Rough figures, taken from calculations and perturbed at random

Task: estimate the approximate HSE06 result for Ag on the Zn site paired with a vacancy on the Zn site in wurtzite ZnO [P63mc].
Answer: binding energy (positive if they attract) (Ag_Zn(0) + v_Zn(-2) → Ag_Zn–v_Zn(-2)) 0.6 eV

Q: What does approximate HSE06 give for an extra Li atom between lattice sites and one Sn atom in place of a host Si atom side by side in alpha-quartz SiO2 [P3221]?
A: The binding energy, neutral complex from neutral partners is 3.58 eV.

Task: estimate the approximate HSE06 result for the C_O-Zr_Al complex in α-Al2O3.
Answer: energy lowering upon pairing, C_O(+1) + Zr_Al(+1) → C_O–Zr_Al(+2) 0.17 eV

Q: What does approximate HSE06 give for substitutional tantalum on the hafnium sublattice next to zirconium in place of one hafnium atom in o-HfO2 [Pca21] (remark: some electrons of Ta_Hf–Zr_Hf(-5) may be the host's own; Ta_Hf–Zr_Hf(-5) may not be converged; some electrons of Ta_Hf(-5) may be the host's own; Ta_Hf(-5) may not be converged)?
A: The binding energy with the Fermi level at the conduction band's bottom is -0.29 eV.